Within ML-r2SCAN+rVV10, Si–C glass (64 at.% Si and 36 at.% C, density 2.184 g/cm³) (remark: a learned potential made the glass) is found to have a formation energy relative to the pure elements of 0.36 eV atom⁻¹.

Mg<sub>0.75</sub>Sn<sub>0.25</sub>O<sub>1.25</sub> glass was studied in ML-r2SCAN+rVV10 (remark: a learned potential made the glass), where its formation energy relative to the pure elements equals -2.50 eV atom⁻¹.

Within ML-r2SCAN+rVV10, amorphous Hf63Ba37 oxynitride with 50% N (remark: a learned potential made the glass) is found to have a formation energy relative to the pure elements of -2.48 eV atom⁻¹.

La<sub>0.67</sub>Zr<sub>0.33</sub>O<sub>1.665</sub> glass was studied in ML-r2SCAN+rVV10 (remark: a learned potential made the glass), where its formation energy relative to the pure elements equals -3.72 eV atom⁻¹.

Within ML-r2SCAN+rVV10, In<sub>0.63</sub>Sn<sub>0.16</sub>Mg<sub>0.13</sub>Ga<sub>0.08</sub>O<sub>1.515</sub> glass (remark: a learned potential made the glass) is found to have a formation energy relative to the pure elements of -1.91 eV atom⁻¹.

C<sub>0.64</sub>N<sub>0.25</sub>S<sub>0.11</sub> glass (density 3.125 g/cm³) was studied in ML-r2SCAN+rVV10 (remark: a learned potential made the glass), where its formation energy relative to the pure elements equals 0.22 eV atom⁻¹.

Within ML-r2SCAN+rVV10, amorphous Si59H19N22 at 2.218 g/cm³ (remark: a learned potential made the glass) is found to have a formation energy relative to the pure elements of -0.25 eV atom⁻¹.

Fe<sub>0.86</sub>B<sub>0.08</sub>P<sub>0.06</sub> glass was studied in ML-DFT-r2SCAN (remark: a learned potential made the glass), where its formation energy relative to the pure elements equals 0.03 eV atom⁻¹.

C-H glass (41 at.% H, balance C, density 1.680 g/cm³) was studied in ML-r2SCAN+rVV10 (remark: a learned potential made the glass), where its formation energy relative to the pure elements equals 0.15 eV atom⁻¹.

Within ML-r2SCAN+rVV10, Ge<sub>0.57</sub>Ta<sub>0.43</sub>O<sub>2.215</sub> glass (remark: a learned potential made the glass) is found to have a formation energy relative to the pure elements of -2.32 eV atom⁻¹.

amorphous Sn42Ge19S35Se4 was studied in ML-r2SCAN+rVV10 (remark: a learned potential made the glass), where its formation energy relative to the pure elements equals -0.14 eV atom⁻¹.

Within ML-r2SCAN+rVV10, Zr<sub>0.6</sub>Si<sub>0.27</sub>Ge<sub>0.13</sub>O<sub>2</sub> glass (remark: a learned potential made the glass) is found to have a formation energy relative to the pure elements of -3.20 eV atom⁻¹.